Surrogate-model predictions for real and hypothetical materials (not simulated directly)

Crystal; Space group; Functional; Result
ZnScHg; Ibam; ML-DFT (r2SCAN); average volume per atom 19.2 Å³/atom
CaMg2Li3; P-3m1; ML-DFT (r2SCAN); longitudinal elastic wave velocity (v_l) 5.52 km s⁻¹
La2LiInO5; Cmc21; ML-DFT (r2SCAN); predicted V(dE_g/dV) -3.10 eV
RaIrSi4O11; Pna21; ML-r2SCAN+U and HSE06; largest longitudinal piezoelectric voltage constant 21 mV m/N